Neural-network predictions for known or invented materials (not calculations).

Within ML-r2SCAN, yttrium platinum hafnium silicide (Y2Pt3Hf4Si) (P-4m2, No. 115) is found to have a cohesive energy with spin-orbit coupling of 6.2 eV/atom.
MgFe3Pd12 intermetallic (P4/mmm, No. 123) was studied in ML-r2SCAN, where its density equals 10 g/cm³.
Within ML-r2SCAN, Mn2GaSi6Mo15W (Cmmm, No. 65) is found to have an isochoric specific heat at 298 K of 0.28 J/(g K).
Cr on Zr's site in CuGaZrSe3 (Cmcm) (in the growth that favours it most) was studied in ML-r²SCAN+rVV10 with HSE06 band edges (remark: further charges may be stable), where its formation energy with Fermi level at valence band top (charge +1) equals 1.0 eV.
Within ML-r²SCAN+rVV10, VNbSe4 (P-6m2) is found to have a formation energy with spin-orbit coupling of -0.9 eV/atom.
Within ML-r²SCAN+rVV10, Cs7KI6Br2 (P-1, No. 2) is found to have a distance to the next valence band of 0.00 eV.
lanthanum palladium antimonide (LaPdSb2) (P4/nmm, No. 129) was studied in ML-r²SCAN+rVV10, where its vibrational free energy (50 K) equals 18 meV/atom.
Within ML-r²SCAN+rVV10, Al3In3Si3Ag2Ge4Te11 (P4/mbm, No. 127) is found to have a magnetic moment of 0.00 μB/atom.
Within ML-r2SCAN, CaSc2Pd9 intermetallic (P4/mmm, No. 123) is found to have an interband ε2 (0.5 eV) of 29.
Within ML-r2SCAN, Zr2ScLaGa3Sn2 (Amm2, No. 38) is found to have a width of hyperbolic range of 0.00 eV.
Within ML-r²SCAN+U, sodium ruthenium oxide (NaRu2O4) (Pnma, No. 62) is found to have an interband ε2 (1.25 eV) of 7.
Within ML-r2SCAN, SrTmAsO6 (P3) is found to have a mean phonon frequency of 366 cm-1.
Within ML-r2SCAN, Gd5Y5Zn2In2As2 (P3m1) is found to have an elastic constant (C11) of 109 GPa.
Li2B2S7 (C2/c, No. 15) was studied in ML-r2SCAN, where its vibrational free energy (298 K) equals 31 meV/atom.
Within ML-r2SCAN, mercury cobalt chromium sulfide (Hg2CoCr3S8) (R-3m, No. 166) (at 300 K) is found to have a median speed (heat carriers) of 2.3 km/s.
Within ML-r2SCAN, strontium ruthenium gallium boride (SrRu2Ga2B) (P4/mmm, No. 123) is found to have a sunlight absorbed by an opaque piece of 54 %.
Within ML-r2SCAN, La2Pd3NiAl2 intermetallic (P3m1, No. 156) is found to have a width of hyperbolic range of 0.00 eV.
Within ML-r2SCAN, yttrium platinum carbide (Y15PtC8) (P4/mmm, No. 123) is found to have a cohesive energy of 5.8 eV/atom.
Within ML-r²SCAN shifted to the HSE06 gap, lithium silver bromide (Li3AgBr4) (Pmn21, No. 31) is found to have a refractive index at long wavelengths of 1.7.
Within ML-r²SCAN+rVV10, La2RhBi4 intermetallic (P-4m2, No. 115) is found to have an interband ε2 (1 eV) of 30.
ZrAu2Sn intermetallic (P4/mmm, No. 123) was studied in ML-r2SCAN, where its interband ε2 (5 eV) equals 10.
Within ML-r2SCAN, CaRh4Ag intermetallic (F-43m, No. 216) is found to have a sunlight absorbed by an opaque piece of 29 %.
Li(Ca) in calcium magnesium antimonide (CaMg2Sb2) (P-3m1, No. 164) (in the growth that favours it most) was studied in ML-r²SCAN+rVV10 with HSE06 band edges (remark: further charges may be stable), where its formation energy with Fermi level at valence band top (charge +1) equals 1.6 eV.
Within ML-r2SCAN, Zr2CaZn9 intermetallic (R-3m, No. 166) is found to have a cohesive energy of 2.5 eV/atom.